ScAs on CdZnTe2(001) was studied in ML-DFT (r2SCAN), where its interface energy equals 0.44 J/m². Within ML-DFT (r2SCAN), a film of Fe on AlN(0001̄) is found to have an interface energy of 4.55 J/m². a film of TaPd₂ on AlSb(001) was studied in ML-DFT (r2SCAN), where its interface energy equals 0.17 J/m². Within ML-DFT (r2SCAN), a film of VSi₂ on AlGaAs₂(110) is found to have an interface energy of 1.68 J/m². a film of Zr₃Ir on InGaAs₂(110) was studied in ML-DFT (r2SCAN), where its interface energy equals -0.45 J/m². Within ML-DFT (r2SCAN), a film of TiAl₃ on AlGaAs₂(001) is found to have an interface energy of 0.95 J/m². Within ML-DFT (r2SCAN), a film of ZrOs on Ga₂AsP(110) is found to have an interface energy of 0.58 J/m². a film of Ni on SiGe(001) was studied in ML-DFT (r2SCAN), where its interface energy equals -0.77 J/m². Within ML-DFT (r2SCAN), a film of MoN on 3C-SiC(001) is found to have an interface energy of -2.61 J/m². Within ML-DFT (r2SCAN), VAu2 on Ge(111) is found to have an interface energy of 0.61 J/m². Within ML-DFT (r2SCAN), a film of Nb₃Ir on CdSe(0001) is found to have an interface energy of 0.66 J/m². RuAl on Si(001) was studied in ML-DFT (r2SCAN), where its interface energy equals 0.24 J/m². Within ML-DFT (r2SCAN), MgAg on GaN(000-1) is found to have an interface energy of 1.21 J/m². a film of ScB₁₂ on CdSe(0001) was studied in ML-DFT (r2SCAN), where its interface energy equals 1.28 J/m². Within ML-DFT (r2SCAN), La on AlGaSb2(110) is found to have an interface energy of -2.99 J/m². Within ML-DFT (r2SCAN), a film of ScB₁₂ on BAs(001) is found to have an interface energy of 1.71 J/m².